At the ML-DFT-r2SCAN level, Ti7Ga3Ag15Pt7 (space group P21/m) shows an interband ε2 (2 eV) of 22.5. At the ML-DFT-r2SCAN level, Co$_{15}$Fe$_2$Mn$_2$Zr$_{15}$N$_{12}$ (space group P4/mmm, No. 123) shows an interband ε2 (2 eV) of 17.6. According to ML-DFT-r2SCAN, Ir$_{10}$Sn$_6$Ni$_5$Al$_9$Sc$_9$Y$_6$ (space group P$\bar{6}$2m, No. 189) has an interband ε2 (2 eV) of 17.8. At the ML-DFT-r2SCAN level, YZn4Ge3 (space group P4/mmm) shows an interband ε2 (2 eV) of 25.8. At the ML-DFT-r2SCAN level, ZnRhNiHf (space group I$\bar{4}$m2, No. 119) shows an interband ε2 (2 eV) of 18.3. At the ML-DFT-r2SCAN level, Al$_4$ZnZr$_5$ (space group P4/mmm, No. 123) shows an interband ε2 (2 eV) of 15.9. At the ML-DFT-r2SCAN level, Zr5Nb3In4Ge21Pd (space group Fm-3m) shows an interband ε2 (2 eV) of 32.6. According to ML-DFT-r2SCAN, Y8Zn3Pt8Au (space group C2/c) has an interband ε2 (2 eV) of 15.0. According to ML-DFT-r2SCAN, CrTiGeC (space group P$\bar{3}$m1, No. 164) has an interband ε2 (2 eV) of 19.9. At the ML-r²SCAN+rVV10 level, SnPSb (space group P3m1, No. 156) shows an interband ε2 (2 eV) of 28.0. At the ML-DFT-r2SCAN level, Pt$_8$Pd$_4$Y (space group I4/mmm, No. 139) shows an interband ε2 (2 eV) of 19.9. According to ML-DFT-r2SCAN, PdLaSi$_2$ (space group Immm, No. 71) has an interband ε2 (2 eV) of 17.6. At the ML-r²SCAN+rVV10 level, Sn$_{14}$Sb$_{12}$Te$_4$As (space group I4/mmm, No. 139) shows an interband ε2 (2 eV) of 30.1. According to ML-DFT-r2SCAN, Y18MnBi2W6 (space group Pm-3) has an interband ε2 (2 eV) of 19.3. At the ML-DFT-r2SCAN level, LiScZn17 (space group R3m) shows an interband ε2 (2 eV) of 31.8. According to ML-DFT-r2SCAN, Rh$_4$Ca$_2$SSb$_3$ (space group P$\bar{4}$m2, No. 115) has an interband ε2 (2 eV) of 12.0. At the ML-DFT-r2SCAN level, Mo$_3$Zr$_8$Hf$_4$O$_6$ (space group R3m, No. 160) shows an interband ε2 (2 eV) of 19.8. At the ML-DFT-r2SCAN level, Pt$_5$CoBa$_2$ (space group Cmcm, No. 63) shows an interband ε2 (2 eV) of 19.7. At the ML-DFT-r2SCAN level, InRh$_2$Ba$_2$ (space group C2/c, No. 15) shows an interband ε2 (2 eV) of 18.2. According to ML-DFT-r2SCAN, Sr2La6Ir (space group Fm-3m) has an interband ε2 (2 eV) of 14.6. At the ML-DFT-r2SCAN level, Fe$_2$Ti$_2$GeP (space group R3m, No. 160) shows an interband ε2 (2 eV) of 24.1. According to ML-DFT-r2SCAN, Tc$_4$IrRh (space group I4$_1$/amd, No. 141) has an interband ε2 (2 eV) of 42.3. According to ML-DFT-r2SCAN, Au$_5$Se (space group P$\bar{6}$2m, No. 189) has an interband ε2 (2 eV) of 19.5. At the ML-DFT-r2SCAN level, Cu$_2$PtLa (space group R3m, No. 160) shows an interband ε2 (2 eV) of 14.5.